Estimates, from a fitted model

Table. ML-estimated band gap [electronvolts].
MnGe1.6C0.4S2N2: 3.12
BiOBr0.44I0.56: 1.83
Cu3.88Ag0.12ZnCdSn2S8: 1.40
AgGa0.56In0.44Se2: 1.53
Ti0.99V0.01PO4: 2.56
Mg0.8Zn0.2Te: 3.01
La0.85Y0.15FeGe2O7: 2.69
Rb2IrI6: 1.50